Neural-network predictions for materials that may not exist (not calculations)

CaAgCoF<sub>6</sub> (space group P2<sub>1</sub>/c), Va<sub>F</sub><sup>0</sup>, F-rich regime by ML-r2SCAN => defect formation enthalpy ΔH<sub>f</sub> 3.09 eV
ErTa<sub>2</sub>N<sub>4</sub> (space group Cmcm), Va<sub>Er</sub><sup>0</sup>, Er-rich regime by ML-r2SCAN => defect formation enthalpy ΔH<sub>f</sub> 4.27 eV
MgPaTh3N8 (space group I4mm), neutral N vacancy, N-rich by ML-r2SCAN => defect formation enthalpy ΔH<sub>f</sub> -0.53 eV
GdY<sub>7</sub>Al<sub>2</sub>Si<sub>8</sub> (space group P4/nmm), Va<sub>Si</sub><sup>0</sup>, Si-rich regime by ML-r2SCAN => defect formation enthalpy ΔH<sub>f</sub> 1.42 eV